Rough figures, taken from calculations and perturbed at random

crystal; case; method; result
w-AlN; Mg_Al–Vac_N complex; approximate HSE06 hybrid DFT; binding energy (positive if they attract) (Mg_Al(-1) + v_N(0) → Mg_Al–v_N(-1)) 0.6 eV
diamond-cubic Ge; Al_Ge–C_Ge complex; approximate HSE06 hybrid DFT; binding energy (positive if they attract) (Fermi level at the valence band's top) 0.87 eV